{"formula": "C8H6F3NO", "sg": "P4", "xc": "ML-G0W0 with spin-orbit coupling", "predicted band gap [eV]": 6.68}
{"formula": "monoclinic Pt2CrSe6", "sg": "C2/m, #12", "xc": "ML-HSE06 hybrid DFT", "predicted band gap [eV]": 0.00}
{"formula": "orthorhombic Mg2SrIn", "sg": "Pmmn, #59", "xc": "ML-HSE06 hybrid DFT", "predicted band gap [eV]": 0.00}
{"formula": "Sr2Ba2MnTiGe2O12", "sg": "P1", "xc": "ML-HSE06 hybrid DFT", "predicted band gap [eV]": 2.61}
{"formula": "orthorhombic Tl2ReTcSe4", "sg": "P212121, #19", "xc": "ML-HSE06 hybrid DFT", "predicted band gap [eV]": 1.44}
{"formula": "trigonal RbKNbF6", "sg": "P-31c, #163", "xc": "ML-HSE06 hybrid DFT", "predicted band gap [eV]": 2.39}
{"formula": "monoclinic CaLa2Se4", "sg": "P2/m, #10", "xc": "ML-HSE06 hybrid DFT", "predicted band gap [eV]": 2.02}
{"formula": "ScSi2As3Au3", "sg": "F-43m", "xc": "ML-HSE06 hybrid DFT", "predicted band gap [eV]": 0.00}
{"formula": "tetragonal Be7Cd7Ga2S17", "sg": "I-42d, #122", "xc": "ML-DD-r2SCANH with spin-orbit coupling", "predicted band gap [eV]": 4.01}
{"formula": "monoclinic ordered Sr0.5Ba0.5SeO3", "sg": "P21/c, #14", "xc": "ML-HSE06 hybrid DFT", "predicted band gap [eV]": 5.58}
{"formula": "tetragonal Ca3Si2Ge3O11", "sg": "P4/nmm, #129", "xc": "ML-DD-RSH-CAM with spin-orbit coupling", "predicted band gap [eV]": 5.44}
{"formula": "triclinic Zn8Ga7BO16", "sg": "P1, #1", "xc": "ML-DD-r2SCANH with spin-orbit coupling", "predicted band gap [eV]": 2.87}
{"formula": "CaNiH3BV2O10", "sg": "C2/c", "xc": "ML-HSE06 hybrid DFT", "predicted band gap [eV]": 4.21}
{"formula": "Rb3Sc2CrTe6", "sg": "C2/m", "xc": "ML-HSE06 hybrid DFT", "predicted band gap [eV]": 1.24}
{"formula": "BaH2Br", "sg": "Fmmm", "xc": "ML-HSE06 hybrid DFT", "predicted band gap [eV]": 4.22}
{"formula": "tetragonal SrGaScSe4", "sg": "P4/nbm, #125", "xc": "ML-HSE06 hybrid DFT", "predicted band gap [eV]": 1.86}
{"formula": "tetragonal K4Pr2TeSe2S4", "sg": "P-42c, #112", "xc": "ML-DD-r2SCANH with spin-orbit coupling", "remark": "4f levels left out", "predicted band gap [eV]": 1.86}
{"formula": "CaLa2O4", "sg": "Pnma", "xc": "ML-PBE0", "predicted band gap [eV]": 5.37}
{"formula": "tetragonal ZnIn4SiAs6", "sg": "I-42d, #122", "xc": "ML-HSEsol", "predicted band gap [eV]": 0.83}
{"formula": "orthorhombic ordered Mg0.5Hg0.5Te", "sg": "Pna21, #33", "xc": "ML-HSE06 hybrid DFT", "predicted band gap [eV]": 1.70}
{"formula": "monoclinic C14H8I2N4", "sg": "P21/c, #14", "xc": "ML-HSE06 hybrid DFT", "predicted band gap [eV]": 2.88}
{"formula": "hexagonal ordered K0.5Rb0.5LaS2", "sg": "P-6m2, #187", "xc": "ML-HSE06 hybrid DFT", "predicted band gap [eV]": 3.39}
{"formula": "trigonal AlTlCuPdF8", "sg": "P3m1, #156", "xc": "ML-DD-r2SCANH with spin-orbit coupling", "predicted band gap [eV]": 4.13}
{"formula": "triclinic Ba6LuCu3B2O15", "sg": "P-1, #2", "xc": "ML-GW (G0W0@HSE06)", "predicted band gap [eV]": 2.20}